Estimates from a network trained on simulations for real and hypothetical materials (not calculations).

| Formula | Space group | Theory | Result |
|---|---|---|---|
| rhombohedral Ba$_2$Lu$_2$Al$_4$Se$_7$S$_4$ | R3m | ML-HSE06 | optical permittivity ε$_{opt}$ 4.94 |
| orthorhombic Li$_2$WO$_4$ | Cmmm | ML-r2SCAN | optical permittivity ε$_{opt}$ 3.62 |
| C₄H₁₂AuN | P4/nmm, no. 129 | ML-HSE06 | optical permittivity ε$_{opt}$ 2.81 |
| triclinic Ag$_2$MgI$_4$ | P1 | ML-r2SCAN | optical permittivity ε$_{opt}$ 3.98 |
| NaGdO2 | I41/amd | ML-HSE06 | optical permittivity ε$_{opt}$ 3.46 |
| CuVO3F | P-1 | ML-HSE06 | optical permittivity ε$_{opt}$ 4.72 |
| cubic MgSc$_2$O$_4$ | Fd$\bar{3}$m | ML-HSE06 | optical permittivity ε$_{opt}$ 3.49 |
| hexagonal AlTa$_3$O$_6$ | P6$_3$22 | ML-r²SCANh | optical permittivity ε$_{opt}$ 7.55 |
| hexagonal Li$_4$MoO$_2$N$_2$ | P6$_3$22 | ML-r2SCAN | optical permittivity ε$_{opt}$ 3.94 |
| Mg2BiIrO6 | R-3 | ML-HSE06 | optical permittivity ε$_{opt}$ 10.1 |
| tetragonal BaMn$_2$P$_2$ | I4/mmm | ML-HSE06 | optical permittivity ε$_{opt}$ 9.9 |
| rhombohedral AlMg$_2$ScSe$_6$ | R3 | ML-HSE06 | optical permittivity ε$_{opt}$ 7.70 |
| Ti3GeO8 | P-4m2 | ML-HSE06 | optical permittivity ε$_{opt}$ 4.94 |
| trigonal Ca$_6$In$_2$TeAs$_2$Se$_{11}$ | P$\bar{3}$1c | ML-r²SCAN and r²SCAN+rVV10 | optical permittivity ε$_{opt}$ 8.5 |
| orthorhombic K$_2$Cu(GeO$_3$)$_2$ | Fdd2 | ML-HSE06 | optical permittivity ε$_{opt}$ 2.75 |
| monoclinic Ag$_2$Ga$_2$SeS$_3$ | C2 | ML-HSE06 | optical permittivity ε$_{opt}$ 6.07 |
| Cs2KFeF6 | Fm-3m | ML-r²SCAN+U and HSE06 | optical permittivity ε$_{opt}$ 2.23 |
| monoclinic TiGeRuO$_6$ | P2$_1$ | ML-HSE06 | optical permittivity ε$_{opt}$ 6.42 |
| monoclinic AlNiH$_4$N$_4$O$_{12}$ | C2/m | ML-r²SCAN+U+rVV10 and HSE06 | optical permittivity ε$_{opt}$ 2.62 |
| trigonal Hf$_3$Al$_2$O$_9$ | P3$_1$21 | ML-HSE06 | optical permittivity ε$_{opt}$ 3.84 |
| trigonal RaSc$_2$O$_6$ | P$\bar{3}$1m | ML-r²SCANh | optical permittivity ε$_{opt}$ 3.47 |
| CoFe$_{2}$La$_{4}$MoO$_{14}$Sr$_{2}$ | P$\bar{1}$ | ML-HSE06, on the structure from r²SCAN+U | optical permittivity ε$_{opt}$ 5.25 |
| triclinic RbCuP$_3$H$_4$O$_{10}$ | P$\bar{1}$ | ML-r2SCAN | ε$_∞$ (r2SCAN) 2.50 |
| rhombohedral InAsTe$_3$ | R3m | ML-r²SCANh | optical permittivity ε$_{opt}$ 21.8 |